These calculated values have been blurred a little, so none is exact.

The energy on the substitutional site in the interior of Ge relative to the main interface site that approximate hybrid DFT (HSE06) assigns to S_Ge at the GaAs/Ge(110) heterointerface (impurity sheet density 1.46×10¹⁴ cm⁻²) (remark: another sort of site lies lower) is about 0.5 eV.
The approximate DFT (r2SCAN) number for the dopant energy on the Si lattice site in the third Si atomic layer from the interface, relative to the primary interface site of N incorporated on Ge or Si sites at the boundary between the Ge layer and the underlying Si(001) (impurity sheet density 1.69×10¹⁴ cm⁻²) (remark: another sort of site lies lower) is about 0.0 eV.
Our approximate DFT (r2SCAN) estimate of the energy on the Ga site in the first atomic layer of GaAs relative to the main interface site for B in place of Al or Ga at the interface of Al0.25Ga0.75As on GaAs(001) (1.56×10¹⁴ per cm²) is 0.1 eV.
This section concerns Sb_Ge or Sb_Si at the Si$_{0.5}$Ge$_{0.5}$/Si(110) interface (impurity sheet density 1.19×10¹⁴ cm⁻²) (remark: the alloy is an ordered stand-in), whose relative energy when substituting for Si in the first Si atomic layer (main interface site = 0) in approximate DFT (r2SCAN) is about -0.01 eV.
The predicted energy difference ΔE (N site in the bulk-like region of GaN minus main interfacial site) for Se replacing N at the interface between AlN and the GaN(0001) substrate (impurity sheet density 2.85×10¹⁴ cm⁻²), using approximate hybrid DFT (HSE06), is 0.04 eV.
Within approximate hybrid DFT (HSE06), the energy on the substitutional site in the interior of Si relative to the main interface site for Zn in place of Ge or Si at the interface of Si0.75Ge0.25 on Si(110) (1.19×10¹⁴ per cm²) (remark: the alloy is an ordered stand-in) comes to about 0.3 eV.
Q: What is the approximate DFT (r2SCAN) site energy for Ga-site substitution in the third atomic plane of GaN (referenced to the main interfacial site) for Mn substituting for Al or Ga at the AlN/GaN(0001) interface (impurity sheet density 2.85×10¹⁴ cm⁻²) (remark: a nearly equal site gives another shift)? A: about 0.0 eV.
Question: For H as an interstitial at the interface of Si on Si0.75Ge0.25(001) (1.66×10¹⁴ per cm²) (remark: the alloy is an ordered stand-in), what is the energy at an interstitial site in the interface with respect to the main interfacial site in approximate DFT (r2SCAN)? Answer: about 0.05 eV.
The approximate hybrid DFT (HSE06) prediction for the interstitial site energy in the bulk-like region of GaAs, referenced to the main interfacial site of the copper interstitial at the interface between Al$_{0.5}$Ga$_{0.5}$As and the GaAs(001) substrate (impurity sheet density 1.56×10¹⁴ cm⁻²) is 0.24 eV.
